| Formula | Functional | Remark | Valence band step from the substrate to the film [eV] |
|---|---|---|---|
| Ho2O2Se(0001) on MgZrO3(01-12) (R-3) | ML-r2SCAN+rVV10 with HSE06 band edges | 4f levels left out | 2.61 |